Formula  Symmetry  Theory  Result
RuTaBiO6  C2/c  ML-r2SCAN+U  estimated dE_g/d ln V 1.24 eV
HfTa8Mn2Al  P-3m1  ML-r²SCAN  DOS at E_F with SOC 0.79 per eV per atom
K3BiO4  P-1  ML-r²SCAN  integrated IR intensity (strongest peak) 476 km/mol
MgIrO4  I4_1md  ML-r²SCAN  energy change from FM to the most stable non-FM ordering -31 meV per magnetic atom
CsRbSe  P4/nmm  ML-r2SCAN+rVV10  hole effective mass in the ab plane 2.17 m₀
Mg2Ir12P7  P-6  ML-r²SCAN  interband ε_2 at 2 eV 18.4
ZrPd5In2  I4/mmm  ML-r²SCAN  N(E_F) 0.298 per eV per atom
C12H14I2N2O8  P-1  ML-r2SCAN+rVV10  band gap pressure coefficient -84 meV/GPa
Ba2NiCo2  C2/m  ML-r²SCAN  volume per atom 26.7 Å³/atom
CsAgMnCl4  P2_1/m  ML-r2SCAN+U+rVV10 shifted to the HSE06 gap  birefringence value (Δn) at λ = 589 nm 0.040
KRbPtO2F4  Pnma  ML-r2SCAN shifted to the HSE06 gap  long-wavelength birefringence 0.215
La2Mg4RuPt  Amm2  ML-r²SCAN  interband ε_2 at 0.75 eV 40.7
Ti2VPt9  P4/mmm  ML-r²SCAN  Ranganathan–Ostoja-Starzewski anisotropy index 0.224
CaY2Zn  P4/mmm  ML-r²SCAN  ε_1 at 633 nm -6.5
K7GaAsP  C2/m  ML-r²SCAN  cohesive energy (E_coh) 1.90 eV atom⁻¹
Y12AsCSe4S6  C2/m  ML-r²SCAN  interband ε_2 at 0.75 eV 33.9
YAgS2  P-42_1m  ML-r2SCAN shifted to the HSE06 gap  direct absorption onset at α = 10 μm⁻¹ 3.47 eV
AgY(MoO4)2  R-3  ML-HSE06  sub-bandgap reflectance 0.103
W2Cu5Ir2  P-1  ML-r²SCAN  unscreened Drude plasma energy 3.82 eV
CaTi4ZnCu3S12  C2/m  ML-r2SCAN+rVV10  Ranganathan–Ostoja-Starzewski anisotropy index 1.79
C11H11F3N2O4Se  P-1  ML-r2SCAN+rVV10 shifted to the HSE06 gap  direct absorption onset at α = 10 μm⁻¹ 4.25 eV
TaNb2Ir  P42/mmc  ML-r²SCAN  absorption cross section per unit volume of a small sphere in water from 700 to 1350 nm 3.02 μm²/μm³
Ti14Te3O4  P4/mmm  ML-r²SCAN  bulk modulus under hydrostatic loading 104 GPa
Mg3NiAl3In2  P-62m  ML-r²SCAN  daylight transmission at 10 nm thickness 12.0 %